ML estimates for materials that may not exist (not simulated directly).

ML-r²SCAN run on HgZn3S4 (space group P63mc), neutral vacancy on the Zn sublattice (V_Zn), Zn-rich growth conditions finished: defect formation energy = 3.99 eV
ML-r2SCAN+U run on Pd2NiO4 (space group I4/mmm), neutral O vacancy, O-rich finished: defect formation energy = 1.79 eV
ML-r2SCAN+rVV10 run on NbIr3(111) [Pm-3m] deposited on AlInN2(100) [Pmc21] [wurtzite (11-20)] (remark: this method failed a lab check) finished: separation work = 3.08 J m⁻²
ML-r2SCAN+U run on double perovskite LiLa2NbO6 finished: effective hole mass = 4.2 mₑ
ML-r²SCAN run on Zr2Ga3Au3 (space group R32) finished: estimated band gap E_g = 0.00 eV
ML-r2SCAN+rVV10 with HSE06 band edges run on Te2O5(001) [P21] covered by InAs(110) [F-43m], coincidence cell 2 finished: barrier height for holes going from InAs to Te2O5 = 2.62 eV
ML-r²SCAN run on ZnNiC2O6 (space group Ima2), at 300 K finished: lattice thermal conductivity without isotope scattering = 4.2 W m⁻¹ K⁻¹
ML-GW (G0W0 from r2SCAN) run on Ba2CeAg5S6 (space group C2/m) finished: estimated band gap E_g = 1.65 eV
ML-r2SCAN with HSE06 band edges run on K2TeO3 (space group P-3), N on Te's site (remark: further charges may be stable) finished: (-1/0) acceptor level above the valence band = 2.71 eV
ML-r2SCAN+rVV10 run on bilayer of Mn2Bi2Se5 (remark: this method failed a lab check) finished: interfacial work of separation = 0.320 J m⁻²
ML-HSE06 run on (110)-oriented germanium dioxide surface (space group I-42d), from the bulk band edges finished: valence band maximum below the vacuum level = 10.84 eV
ML-r²SCAN run on PbCu3FeF11 (space group P63) finished: bulk modulus = 64 GPa
ML-r2SCAN+rVV10 run on Mo(110) on MoO2(−101) (tugarinovite structure) (remark: this method failed a lab check) finished: ideal work of separation (W_sep) = 3.09 J m⁻²
ML-RPBE run on (001)-oriented C2NbO5 surface (space group C2/m) finished: adsorption energy of CO calculated with the RPBE functional = -0.15 eV
ML-r2SCAN+D3 run on Ga0.47Sb0.1S0.43 glass (remark: a learned potential made the glass) finished: estimated band gap E_g excluding band-tail states = 1.84 eV
ML-r²SCAN run on In2SiS (space group I-42d) finished: ion-clamped dielectric constant (r²SCAN) = 10.3
an ML model of the study of a defect (r2SCAN, against HSE06's band edges, with one trapped carrier's self-interaction removed) run on zinc oxide (space group P63mc), substitutional Li on the Zn site (Li_Zn) (remark: further charges may be stable) finished: defect formation energy at mid-gap under the most favorable growth conditions = 0.77 eV
ML-r²SCAN run on Mg2BiC (space group Cmcm), neutral vacancy on the C sublattice (V_C), C-rich growth conditions finished: defect formation energy = 1.14 eV
ML-r2SCAN+rVV10 with HSE06 band edges run on BeO(11-20) [P63mc] covered by TaBO4(110) [I41/amd] finished: barrier height for holes going from TaBO4 to BeO = -0.74 eV
ML-r2SCAN with HSE06 band edges run on InAs(001) covered by PtTe2 (remark: this method failed a lab check) finished: Schottky barrier height for electrons = -0.26 eV
ML-PBEsol run on NbAlZr4 (space group P6/mmm) finished: estimated band gap E_g = 0.00 eV
ML-r2SCAN with HSE06 band edges run on Na2Y6Ga2WO16 (space group Cmmm), substitutional Co on the Ga site (Co_Ga), growth conditions most conducive to defect formation (remark: further charges may be stable) finished: formation energy (E_F = E_g/2) = 0.25 eV
ML-r2SCAN+U and HSE06 run on Rb2Na4Zn2O5 (space group P42/mnm) finished: static relative permittivity = 8.5
ML-r²SCAN run on body-centered cubic sodium, Ni as a dilute alloying solute finished: heat of solution with respect to the pure elemental solute = 1.25 eV
ML-r2SCAN+rVV10 run on amorphous Si57Zr25Al13Sr5 oxynitride with 44% N (remark: a learned potential made the glass) finished: density = 3.67 g cm⁻³
ML-r2SCAN+rVV10 run on K2Te(111) [Fm-3m] deposited on AlO2H(100) [Pnma] (remark: this method failed a lab check) finished: separation work = 0.32 J m⁻²
ML-r2SCAN+rVV10 with HSE06 band edges run on CaSnO3(001) [Pnma] covered by MgSe(100) [Fm-3m] finished: barrier height for holes going from MgSe to CaSnO3 = 2.28 eV
ML-r2SCAN+rVV10 run on amorphous C80H16Si4 at 2.087 g/cm³ (remark: a learned potential made the glass) finished: modulus of elasticity in tension = 201 GPa
ML-r2SCAN with HSE06 band edges run on Cd3HfS5 (space group P4/nmm), vacancy on the S sublattice (V_S) (remark: further charges may be stable) finished: (0/+1) donor level above the valence band = 1.44 eV
ML-r²SCAN run on CoPd3 (space group Pmm2) finished: estimated band gap E_g = 0.00 eV
ML-r2SCAN+U+rVV10 run on KTa5O13 (space group Pbcm), (140) surface finished: γ_surf = 1.19 J m⁻²
ML-r2SCAN with HSE06 band edges run on Si(110) covered by Hf5Si3, with Zn segregated at the interface (remark: this method failed a lab check) finished: Schottky barrier height for electrons = 0.40 eV